Neural-network predictions for real and hypothetical materials (not first-principles results)

| crystal | symmetry | functional | static permittivity |
|---|---|---|---|
| triclinic Ba3Zn3(TeO6)(AsO4)2 | P1, No. 1 | ML-r2SCAN | 10.5 |
| orthorhombic Zn3CoAu8O16 | Pccn, No. 56 | ML-r²SCAN+U and HSE06 | 8.8 |
| monoclinic Ba3CrO6 | P21/c, No. 14 | ML-r2SCAN | 33.7 |
| rhombohedral ZnAlAsS | R3m, No. 160 | ML-r2SCAN | 9.8 |